Rough figures, taken from calculations and perturbed at random.

Within approximate DFT-r2SCAN, the Q (diffusion) for the nickel–vacancy pair moving on the gold sublattice in fcc gold (Fm-3m, No. 225) (remark: 2 of the search's elastic bands or relaxations gave no result, which could hide a lower path) comes to about 1.6 eV.
This section concerns In replacing Ge or Si at the interface between Ge and the Si(110) substrate (1.59·10¹⁴ at./cm²), whose dopant segregation energy (interface minus Ge bulk) in approximate DFT-r2SCAN is 0.0 eV.
Approximate DFT-r2SCAN impurity segregation energy (interface minus bulk Al₀.₂₅Ga₀.₇₅N) for interstitial H at the Al₀.₂₅Ga₀.₇₅N/GaN(0001) interface (2.85·10¹⁴ at./cm²): 0.00 eV.
Here the lowest energy found relative to the nearest-neighbour configuration for defects 3.92 Å apart in charge state 0 for F on O's site next to In on Hf's site in monoclinic HfO2 (P21/c) is given by approximate DFT-r2SCAN as about 0.11 eV.
The valence band offset E_v(InAs) − E_v(In₀.₅₆₂₅Al₀.₄₃₇₅P₀.₃₇₅Sb₀.₆₂₅) obtained with approximate HSE06 + SOC for the InAs/In₀.₅₆₂₅Al₀.₄₃₇₅P₀.₃₇₅Sb₀.₆₂₅ heterojunction, coherently strained to (001)-oriented GaSb is about -0.13 eV.
Turning to an yttrium vacancy in cubic yttrium oxide, the approximate PBE0 (0/−3) CTL above the VBM amounts to 2.04 eV.
Next is monolayer PtSe₂ stacked on monolayer MoS₂, where approximate r²SCAN+rVV10 with HSE06 band edges puts the conduction band offset E_c(PtSe₂) − E_c(MoS₂) at about 0.17 eV.
The approximate DFT-HSE06 data give the metastable donor ionization energy (+1/0) for C on O's site next to Mg on Hf's site in HfZrO4 (Pc, an ordered alloy) as 2.01 eV.
